compound, space group, system, functional, remark, charge-state transition level (+1/0) referenced to the VBM [eV]
tetragonal GdVO4, "I41/amd, no. 141", Zr substitutional on Gd, ML-r²SCAN with HSE06 band edges, further charges may be stable, 3.67
chalcopyrite MgGeP2, -, vacancy on the P sublattice, ML-HSE, further charges may be stable, 0.72